Estimates from a network trained on simulations for possibly hypothetical materials (not simulated directly):

ML-r2SCAN with HSE06 band edges run on ZnHgS2 [No. 122], N_{S} center, in the growth that favours it most (remark: further charges may be stable) finished: defect formation energy E^f for a mid-gap Fermi level = 3.59 eV
ML-DFT-r2SCAN run on NiSr/Al2O3 gate stack (remark: a learned potential made the glass; this method failed a lab check) finished: effective gate work function φ_m,eff = 3.28 eV